Pt$_2$Si/Cd$_2$SeTe(110) Schottky contact; ML-r2SCAN with HSE06 band edges (remark: this method failed a lab check); electron barrier 0.0 eV
VNi$_2$Ga/Si(110) Schottky contact, with In segregation; ML-DFT-r2SCAN; interface energy 0.3 J/m²
Pnma SrSnO3(010) on P63/mmc CaIn2P2(0001); ML-r2SCAN+rVV10 (remark: this method failed a lab check); work of separation 1.7 J/m²
MoO$_2$(101) (P4$_2$/mnm) on TiAl(101) (P4/mmm); ML-r2SCAN+rVV10 (remark: this method failed a lab check); work of separation 3.8 J/m²
K$_3$Li$_2$Cu$_4$Ni$_3$SbAs$_6$ (P4mm, tetragonal); ML-DFT-r2SCAN; shear modulus 25 GPa
In(101) bonded to YTaO$_4$($\bar{1}$11); ML-r2SCAN+rVV10 (remark: this method failed a lab check); work of separation 0.5 J/m²
amorphous P50Si50 oxide; ML-r2SCAN+rVV10 (remark: a learned potential made the glass); formation energy -2.6 eV/atom
Gd3AlN (Pm-3m), (100) surface; ML-DFT-r2SCAN; surface energy 1.1 J/m2
zinc tin molybdenum fluoride (ZnSnMoF$_6$) (P$\bar{3}$1c, trigonal); ML-r2SCAN+U and HSE06; electronic permittivity 2.9
Co3Ni3Au10Se4 (P422); ML-DFT-r2SCAN; bulk modulus 110 GPa
Zr2Ag on GaN(0001); ML-r2SCAN with HSE06 band edges (remark: this method failed a lab check); electron barrier 1.0 eV
solid solution of osmium in platinum at a temperature of 550 K; ML-DFT-r2SCAN; free energy of segregation to grain boundaries 0.0 eV
Al$_2$Te$_2$Se (130) surface (Cmc2$_1$, orthorhombic); ML-DFT-r2SCAN; ionization potential 5.8 eV
lithium fluoride (LiF$_2$) (C2/c, monoclinic), (20$\bar{1}$) surface, from the bulk band edges; ML-DFT-r2SCAN; ionization potential 9.6 eV
Sr3Au2Zn4 (C2/m), (001) surface; ML-DFT-r2SCAN; work function 2.9 eV
Lu$_3$Si$_5$/AlGaSb$_2$(001) Schottky contact; ML-DFT-r2SCAN; interface energy 0.4 J/m²
Ca$_{0.5}$Ba$_{0.5}$SnO$_3$/CaTiO$_3$ heterostructure, coherently strained to (001)-oriented KTaO$_3$; an ML model of a dielectric-dependent hybrid+SOC (remark: this method failed a lab check); electron barrier from the first layer into the second 0.2 eV
GaSbTe glass (atomic ratio Ga:Sb:Te = 25:22:53); ML-DFT-HSE06 (remark: a learned potential made the glass); predicted gap without tail states 1.5 eV
manganese tin oxide (Mn$_2$SnO$_6$) (R$\bar{3}$m, rhombohedral); ML-r2SCAN and r2SCAN+rVV10; static dielectric constant 15
intermetallic TiNb$_2$Ir (P4$_2$/mmc, tetragonal); ML-DFT-r2SCAN; formation energy -0.6 eV/atom
MnF$_2$(100) (P4$_2$/mnm) with a KPrTe$_2$(0001) (R$\bar{3}$m) overlayer; ML-r2SCAN+rVV10 with HSE06 band edges (remark: 4f levels left out); valence offset (film less substrate) 3.9 eV
P–Hf–O glass (25.1 at.% P, 4.1 at.% Hf and 70.8 at.% O); ML-DFT-r2SCAN (remark: a learned potential made the glass); static dielectric constant 5.8
K$_2$S(110) (Fm$\bar{3}$m) with a SrIn$_2$P$_2$(0001) (P6$_3$/mmc) overlayer; ML-r2SCAN+rVV10 with HSE06 band edges; valence offset (film less substrate) 2.3 eV
ZnSe/Ga$_{0.5}$Al$_{0.5}$As heterostructure, coherently strained to (110)-oriented GaAs; ML-HSE06+SOC (remark: this method failed a lab check); electron barrier from the first layer into the second 0.4 eV